Machine-learning estimates, not calculations

estimated DFT-HSE06 gives the vacancy-iron pair ($\mathrm{V_{Hf}}$–$\mathrm{Fe_{i}}$) in monoclinic HfO$_2$ in P2$_1$/c (remark: shallow levels aren't counted) an ε(-/2-) − E$_v$ of 2.46 eV.
surrogate DFT-HSE06 gives the arsenic-fluorine pair ($\mathrm{As_{O}}$–$\mathrm{F_{O}}$) in monoclinic O$_2$Zr (remark: shallow levels aren't counted) an ε(0/-) − E$_v$ of 5.18 eV.
estimated DFT-HSE06 gives the gallium-tin pair ($\mathrm{Ga_{Zn}}$–$\mathrm{Sn_{Zn}}$) in OZn (remark: shallow levels aren't counted) an ε(2+/+) − E$_v$ of 2.09 eV.
ML-predicted DFT-HSE06 predicts that the sodium-cobalt pair ($\mathrm{Na_{Cd}}$–$\mathrm{Co_{i}}$) in CdTe (remark: shallow levels aren't counted) has an ε(+/0) − E$_v$ of 0.53 eV.
estimated DFT-HSE06 gives the manganese-oxygen pair ($\mathrm{Mn_{i}}$–$\mathrm{O_{i}}$) in 4H-CSi (remark: shallow levels aren't counted) an ε(0/-) − E$_v$ of 2.41 eV.
surrogate DFT-HSE06 gives the carbon-carbon pair ($\mathrm{C_{Al}}$–$\mathrm{C_{i}}$) in alpha-Al$_2$O$_3$ (remark: shallow levels aren't counted) an ε(2+/+) − E$_v$ of 2.67 eV.
estimated DFT-HSE06 gives the calcium-tungsten pair ($\mathrm{Ca_{Mo}}$–$\mathrm{W_{Mo}}$) in molybdenite (MoS$_2$) in P6$_3$/mmc (remark: shallow levels aren't counted) an ε(0/-) − E$_v$ of 0.23 eV.
ML-predicted DFT-HSE06 predicts that the lithium-tellurium pair ($\mathrm{Li_{Ga}}$–$\mathrm{Te_{O}}$) in β-Ga$_2$O$_3$ (remark: shallow levels aren't counted) has an ε(-/2-) − E$_v$ of 2.82 eV.
ML-predicted DFT-HSE06 gives the lithium-manganese pair ($\mathrm{Li_{Ti}}$–$\mathrm{Mn_{i}}$) in rutile O$_2$Ti (remark: shallow levels aren't counted) an ε(2-/3-) − E$_v$ of 3.03 eV.
estimated DFT-HSE06 predicts that the barium-tellurium pair ($\mathrm{Ba_{Ga}}$–$\mathrm{Te_{N}}$) in GaN (remark: shallow levels aren't counted) has an ε(+/0) − E$_v$ of 1.06 eV.
ML-estimated DFT-HSE06 predicts that the lutetium-vacancy pair ($\mathrm{Lu_{Zn}}$–$\mathrm{V_{Te}}$) in TeZn (remark: shallow levels aren't counted) has an ε(+/0) − E$_v$ of 2.02 eV.
ML-predicted DFT-HSE06 predicts that the arsenic-silicon pair ($\mathrm{As_{O}}$–$\mathrm{Si_{La}}$) in hexagonal La$_2$O$_3$ in P$\bar{3}$m1 (remark: shallow levels aren't counted) has an ε(6+/4+) − E$_v$ of 1.69 eV.
ML-DFT-HSE06 predicts that Al on Hf's site next to Cd on Hf's site in HfZrO4 in Pc (an ordered alloy) (remark: shallow levels aren't counted) has an ε(0/-) − E$_v$ of 0.91 eV.
estimated DFT-HSE06 gives the boron-carbon pair ($\mathrm{B_{In}}$–$\mathrm{C_{i}}$) in cubic In$_2$O$_3$ (remark: shallow levels aren't counted) an ε(4+/2+) − E$_v$ of 1.7 eV.
ML-DFT-HSE06 gives C on Sc's site next to K on Sc's site in cubic Sc2O3 in Ia-3 (remark: shallow levels aren't counted) an ε(+/-) − E$_v$ of 1.55 eV.
ML-predicted DFT-HSE06 predicts that the scandium-scandium pair ($\mathrm{Sc_{Ge}}$–$\mathrm{Sc_{Ge}}$) in α-quartz GeO$_2$ (remark: shallow levels aren't counted) has an ε(0/-) − E$_v$ of 1.97 eV.
estimated DFT-HSE06 predicts that Be on Si's site next to P on Si's site in α-quartz SiO2 in P3221 (remark: shallow levels aren't counted) has an ε(-/3-) − E$_v$ of 7.64 eV.
surrogate DFT-HSE06 predicts that Pd on Si's site next to interstitial O in diamond cubic Si in Fd-3m (remark: shallow levels aren't counted) has an ε(0/-) − E$_v$ of 0.94 eV.
estimated DFT-HSE06 predicts that the lithium-cobalt pair ($\mathrm{Li_{Al}}$–$\mathrm{Co_{i}}$) in AlN (remark: shallow levels aren't counted) has an ε(2+/+) − E$_v$ of 0.75 eV.
ML-DFT-HSE06 gives C on N's site next to interstitial Li in h-BN in P63/mmc (remark: shallow levels aren't counted) an ε(+/0) − E$_v$ of 0.85 eV.
surrogate DFT-HSE06 predicts that the phosphorus-silicon pair ($\mathrm{P_{N}}$–$\mathrm{Si_{N}}$) in β-N$_4$Si$_3$ in P6$_3$/m (remark: shallow levels aren't counted) has an ε(3+/2+) − E$_v$ of 0.22 eV.
surrogate DFT-HSE06 gives the lithium-titanium pair ($\mathrm{Li_{W}}$–$\mathrm{Ti_{W}}$) in 2H-Se$_2$W (remark: shallow levels aren't counted) an ε(2-/3-) − E$_v$ of 1.23 eV.
ML-DFT-HSE06 gives titanium at the magnesium position adjacent to a vanadium interstitial in MgO (remark: shallow levels aren't counted) an ε(2+/+) − E$_v$ of 4.18 eV.
ML-predicted DFT-HSE06 predicts that the lanthanum-silicon pair ($\mathrm{La_{Y}}$–$\mathrm{Si_{Y}}$) in C-type O$_3$Y$_2$ (remark: shallow levels aren't counted) has an ε(2+/+) − E$_v$ of 0.68 eV.